Estimated by a model fitted to DFT

Task: estimate the estimated HSE06 result for a nearest-neighbor pair of a Te_N substitution and a Li atom occupying a Ga site in wurtzite GaN.
Answer: E_B (neutral) 5.12 eV

Q: What does estimated HSE06 give for As on Al's site next to Mn on Al's site in θ-Al2O3 (C2/m)?
A: The E_B (neutral) is 0.81 eV.

Task: estimate the ML-estimated HSE06 result for the Si_O-Cu_i complex in baddeleyite-type HfO2 (remark: shallow levels aren't counted).
Answer: +1/0 transition level relative to the CBM (downward) 2.76 eV

Q: What does ML-predicted HSE06 give for the first-neighbour pair formed by the As monovacancy and interstitial Cl in zinc-blende GaAs (remark: shallow levels aren't counted)?
A: The -1/-2 ionization level above the VBM is 1.21 eV.

Task: estimate the ML-estimated HSE06 result for a nearest-neighbor pair of a Cu_Ga substitution and C substituting for O in β-Ga2O3 (remark: shallow levels aren't counted).
Answer: energy of the +3/+2 transition below the conduction band bottom 1.81 eV

Task: estimate the surrogate HSE06 result for the nearest-neighbour pair of one O atom in an interstitial position and substitutional Al on the Si site in β-Si3N4.
Answer: defect-pair binding energy for Al_Si(-1) + O_i(0) → Al_Si–O_i(-1) 0.37 eV

Task: estimate the ML-predicted HSE06 result for Ag on Si's site next to Pd on Si's site in 3C-SiC (F-43m).
Answer: stabilization energy of the pair in Ag_Si(-1) + Pd_Si(-1) → Ag_Si–Pd_Si(-2) 0.2 eV

Task: estimate the ML-HSE06 result for W occupying one Zr site immediately neighbouring Ca on the Hf sublattice in Hf0.5Zr0.5O2 in hafnia's polar orthorhombic form, with Hf and Zr in alternate (001) planes (remark: shallow levels aren't counted).
Answer: thermodynamic charge transition level (-2/-3) from the valence band 5.08 eV

Task: estimate the ML-HSE06 result for substitutional Hf on the Ge site paired with Sn on the Ge sublattice at nearest-neighbour distance in alpha-quartz GeO2 (P3121) (remark: shallow levels aren't counted).
Answer: transition level above valence band (+1/0) 0.44 eV

Q: What does estimated HSE06 give for the first-neighbour pair formed by the Na_Al substitutional defect and substitutional Mg on the Al site in wurtzite AlN (P63mc)?
A: The binding energy (Fermi level at mid-gap) is -1.12 eV.

Task: estimate the ML-predicted HSE06 result for the Li_Be substitutional defect immediately neighbouring a single Si atom replacing O in wurtzite BeO (P63mc).
Answer: binding energy (attraction positive) for Li_Be(-1) + Si_O(+2) → Li_Be–Si_O(+1) 2.45 eV

Task: estimate the estimated HSE06 result for a single Sc atom replacing Zr with a single Na atom replacing Zr as its nearest neighbour in m-ZrO2 (remark: shallow levels aren't counted).
Answer: position of the -1/-2 level above the VBM 1.22 eV

Q: What does surrogate HSE06 give for N at a site normally held by P adjacent to Be substituting for Ga in zinc-blende GaP (F-43m)?
A: The fixed-charge binding energy (q = -1) is 0.06 eV.

Q: What does ML-HSE06 give for titanium substituting for silicon beside phosphorus substituting for silicon in orthorhombic Si2N2O?
A: The fixed-charge binding energy (q = 0) is 1.22 eV.

Task: estimate the estimated HSE06 result for the nearest-neighbour configuration of a single Bi atom replacing C and substitutional Sn on the C site in diamond.
Answer: binding energy of the +1 complex -1.93 eV

Q: What does surrogate HSE06 give for substitutional Ca on the Sn site and Cl at an interstitial site side by side in rutile SnO2 (remark: shallow levels aren't counted)?
A: The transition level above valence band (0/-1) is 1.31 eV.